Crystal, Functional, Remark, Formation energy E_f [eV per atom]
"glassy Ge–B–N (91 at.% Ge, 4 at.% B and 5 at.% N, 3.162 g/cc)", ML-r2SCAN+rVV10, a learned potential made the glass, 0.39